Estimates, from a fitted model

For each compound: ML-estimated band-gap energy [eV]; ML-estimated bulk modulus [GPa]
Ge0.25Si0.75O2 = 7.3, 45
SrCa0.5Cu0.5Ru2O6 = 0.16, 190
LiZr2BiO6 (space group R3c) = 3.6, 120
In0.15Ti0.85S3 = 1.1, 37
SnGe3Rh0.08S3.92 = 1.4, 35
Ba2ZnP2 (space group Cmc21) = 1.3, 43
ErO8V2Y = 3.6, 130
Cu0.272Ag0.048V2Se3 = 0.42, 76
Hf0.17Zr0.83SiO4 = 7.0, 230
Ba2GdNdSe5 (space group Cmc21) = 2.1, 48
Hg0.92Cd0.08Se = 0.58, 54
EuHfS3 = 1.2, 73
MgZn4Se5 = 2.9, 61
K0.92Ca0.08MgP = 1.9, 34
K0.72Rb1.28Mo3Se3O16 = 3.1, 37
Cd0.94Zn0.06O = 2.6, 150
Ba0.2Mg0.8TiS3 = 0.9, 65
La2Zr3NiO10 = 3.6, 160
PbBr4 = 2.1, 11
Lu2ZnMnSe2.4O3.6 = 1.5, 90
Y2Se3 = 2.2, 55
Pb0.4Sn0.6Se = 0.20, 51
Ti2V2Se7 = 0.11, 50
CdSb2S4 = 1.8, 28
Cs2MgGe3S8 = 3.2, 21
CoHgSBr = 1.8, 30
Ni(SiP)3 = 1.1, 100
In7Se10 = 1.7, 31
Nd4AlInS9 = 2.6, 65
CdHg4Se4S = 0.62, 55
Ta2BaV2S11 = 0.66, 36
Sb0.3Bi0.7SeI = 1.4, 23